Estimates, from a fitted model

Columns: ML-estimated Debye temperature [K]; ML-estimated melting temperature [K]
Zn3Ge2Te6: 180 940
InSc0.95Sb0.98As0.02: 240 1300
Pr5SiO2: 240 1700
orthorhombic K3Zn4Au (space group Pmmn, orthorhombic): 180 700
orthorhombic KFe0.33Cu0.67As (space group Ibam, orthorhombic): 230 1100
YB2C: 720 2600
orthorhombic SeSn0.13Ge0.87 (space group Pnma, orthorhombic): 210 810
Li0.88Nb3O1.43N2.57: 450 2100